Estimates, from a fitted model

Columns: ML-estimated Debye temperature θ_D [K]; ML-estimated incompressibility [GPa]; ML-estimated coefficient of thermal conductivity [W/(m K)]; ML-estimated enthalpy of formation ΔH_f [eV/atom]
Pb0.9Cd0.1Nb 250, 110, 5.5, 0.01
LaPt₀.₅₆Si₁.₄₄ 350, 110, 13, -1.03
WSb 290, 140, 17, 0.08
LaPd₀.₇₉Si₁.₂₁ 270, 100, 6.8, -0.97
SrNi0.94Cu0.06In4 230, 57, 36, -0.37
Ho₂₀AgAs₄ 210, 56, 0.9, -0.57
Bi1.81Pb0.19Pd 160, 71, 14, -0.23
Al₀.₉Rh₀.₁ 470, 100, 38, -0.31
MgZn₄Fe₃ 340, 100, 18, -0.08
LuNi₂Ge 310, 140, 12, -0.66
Eu₂PbSe₅ 180, 54, 0.9, -1.35
MgGeAs₂ 300, 63, 8, -0.34
Sr₂CuSeO₆ 370, 100, 2.5, -2.01
Na5Ca2O6 490, 66, 4.0, -1.91
BaSnAg₂Te₂S₂ (space group #154) 160, 32, 0.41, -0.75
Ce₂NiO₁₀ 300, 57, 4.0, -2.01